an ML model of the study of adsorption in HSE06 (starting from r2SCAN's structures) predicts that orthorhombic O6RaV2 (101) (C222) has a ΔE_ads(OH) at the HSE06 level of 2.04 eV.